Machine-learning estimates (not first-principles results)

ZnGa2Te4 (zinc gallium telluride) (space group I-4), Ni_Zn
functional: ML-HSE
remark: further charges may be stable
(0/+) charge transition level above the VBM: 0.01 eV

Mo3V/a-SiO2 stack
functional: ML-r²SCAN
remark: a learned potential made the glass
unrelaxed W_ad: 1.89 J m-2

amorphous Al47Si46La7 oxynitride with 10% N
functional: ML-r²SCAN
remark: a learned potential made the glass
energy of formation: -2.85 eV atom⁻¹

K2CeScSe4 (space group P2/m)
functional: ML-r2SCAN+rVV10
conduction-band effective mass: 1.00 m_e

AgAuGa2S4 (space group I-4), Va_Au
functional: ML-r2SCAN with HSE06 band edges
remark: further charges may be stable
(-/0) charge transition level above the VBM: 0.07 eV

Sr3CdPtO6 (space group R-3c)
functional: ML-r²SCAN
m_h*: 2.39 m_e

AlP(110) [F-43m]/AlGaN2(100) [Pmc21] [wurtzite (11-20)] interface
functional: ML-r2SCAN+rVV10 with HSE06 band edges
VBM of the film relative to the substrate: 1.17 eV

Na2SrZnH6 (space group C2/m)
functional: ML-r²SCAN
formation enthalpy: -0.29 eV atom⁻¹

V2AlC–Si(001) interface, with Pt segregated at the interface
functional: ML-r²SCAN
interfacial energy per unit area (γ_int): 0.38 J m-2

Pb3O(OH)2Cl2 (space group C2/m), (100) facet, from the bulk band edges
functional: ML-r²SCAN
ionization energy: 6.42 eV

IrP3(100) [Im-3]/Ge(100) [Fd-3m] interface, fit 3
functional: ML-r2SCAN+rVV10 with HSE06 band edges
VBM of the film relative to the substrate: 0.43 eV

C solute in W at 550 K
functional: ML-r²SCAN
grain boundary segregation free energy: -2.85 eV

germanium-silicon-selenium glass (14 at.% Ge, 16 at.% Si and 70 at.% Se)
functional: ML-r2SCAN with HSE06's shift
remark: a learned potential made the glass; this method failed a lab check
estimated optical band gap E_g from the Tauc plot: 1.81 eV

ScSiF6 (space group P-1)
functional: ML-r²SCAN
remark: without LO-TO splitting
top zone-centre optical mode: 747 cm^-1

Ba3SrCd2O12 (space group C2/m), (10-1) facet
functional: ML-r²SCAN
ionization energy: 4.45 eV

Na5InS4 (space group P21/m), Va_S
functional: ML-HSE
remark: further charges may be stable
(-/0) charge transition level above the VBM: 3.21 eV